Surrogate-model predictions

## Ir<sub>2</sub>P(111) [Fm-3m]/FePt(101) [P4/mmm] interface
ML-estimated r2SCAN+rVV10 results
ideal work of separation: 3.2 J m-2

## Ti(10-10) [P6<sub>3</sub>/mmc]/W(100) [Im-3m] interface
ML-estimated r2SCAN+rVV10 results
ideal work of separation: 6 J m-2

## Ni<sub>3</sub>N(10-11) [P6<sub>3</sub>22]/InVO<sub>4</sub>(010) [Cmcm] interface
ML-estimated r2SCAN+rVV10 results
remark: this method failed a lab check: work of separation
ideal work of separation: 1.6 J m-2

## Ir(111) [Fm-3m]/ZnSb(010) [Pbca] interface
ML-estimated r2SCAN+rVV10 results
remark: this method failed a lab check: work of separation
ideal work of separation: 2.6 J m-2

## PdAs<sub>2</sub>(111) [Pa-3]/Cs(111) [Im-3m] interface
ML-estimated r2SCAN+rVV10 results
ideal work of separation: 1.3 J m-2

## KO(111) [Cmce]/In<sub>4</sub>Sn<sub>3</sub>O<sub>12</sub>(001) [P-1] interface
ML-estimated r2SCAN+rVV10 results
ideal work of separation: 1 J m-2

## I-4 Zr3Te(100) on P4/nmm HfSiS(001)
ML-estimated r2SCAN+rVV10 results
ideal work of separation: 1.6 J m-2

## MgO(100) [Fm-3m]/CsHgF<sub>3</sub>(100) [Pm-3m] interface
ML-estimated r2SCAN+rVV10 results
ideal work of separation: 1 J m-2

## Ni<sub>2</sub>B(101) [I4/mcm]/WB(001) [I4<sub>1</sub>/amd] interface
ML-estimated r2SCAN+rVV10 results
ideal work of separation: 4.6 J m-2

## Pnnm CuSe2(101) on Pnma CaSnO3(010)
ML-estimated r2SCAN+rVV10 results
remark: this method failed a lab check: work of separation
ideal work of separation: 0.6 J m-2

## Bi<sub>3</sub>Se<sub>4</sub>(0001) [R-3m]/VP(10-10) [P6<sub>3</sub>/mmc] interface
ML-estimated r2SCAN+rVV10 results
ideal work of separation: 1.4 J m-2

## P63/mmc Ti3SiC2(0001) on R-3m As(0001)
ML-estimated r2SCAN+rVV10 results
ideal work of separation: 2.6 J m-2

## Hf<sub>2</sub>Ge(101) [I4/mcm]/LaBO<sub>3</sub>(101) [Pnma] interface
ML-estimated r2SCAN+rVV10 results
remark: this method failed a lab check: work of separation
ideal work of separation: 1.3 J m-2

## Pm-3m MgAg(100) on I-42d AgGaTe2(101)
ML-estimated r2SCAN+rVV10 results
remark: this method failed a lab check: work of separation
ideal work of separation: 1.3 J m-2

## NiSi(001) [Pnma]/RbSmSe<sub>2</sub>(10-11) [R-3m] interface
ML-estimated r2SCAN+rVV10 results
remark: this method failed a lab check: work of separation
ideal work of separation: 0.8 J m-2

## Im-3m Ta(100) on P21/c HfO2(10-1)
ML-estimated r2SCAN+rVV10 results
remark: this method failed a lab check: work of separation
ideal work of separation: 2.7 J m-2